Neural-network predictions for possibly hypothetical materials (not calculations)

compound & space group & method & E_f [eV atom⁻¹] \\
\hline
BaY2Se3 & Immm & ML-r2SCAN & -2.10 \\
AgCdSeF & Pmma & ML-r2SCAN & -1.04 \\
La3 Pd1 Ru2 & P4/mmm & ML-r²SCAN+rVV10 & -0.35 \\
Co1 Ga1 Se8 V3 & R3m & ML-r2SCAN & -0.78 \\
H2 O25 P3 V10 & P21/m & ML-r2SCAN & -2.52 \\
C10H8ClBr3O2 & P-1 & ML-r²SCAN+rVV10 & -0.17 \\
MnCo2Ga4 & I41/acd & ML-r2SCAN & -0.18 \\
Be1 K1 S3 Sc1 & Cmcm & ML-r2SCAN & -1.73 \\
Li39 Mg2 Nb11 O4 & Cmmm & ML-r2SCAN & -0.32 \\
Co3 Fe3 Ga3 Mg3 Zn2 & R3 & ML-r2SCAN & -0.02 \\
Al2 Cs3 F10 O2 P1 & Pmm2 & ML-r2SCAN & -3.34 \\
As12 Dy1 Fe3 Ir1 & R-3 & ML-r2SCAN & -0.37 \\
Hf10ZrZn2N7 & Pnna & ML-r2SCAN & -1.44 \\
Ge2 Ta4 Y1 & P42/mnm & ML-r2SCAN & -0.43 \\
O3 Sc1 Sr1 & R-3 & ML-r²SCAN+U & -3.11 \\
Ir2AuZn3 & Cmmm & ML-r2SCAN & -0.25 \\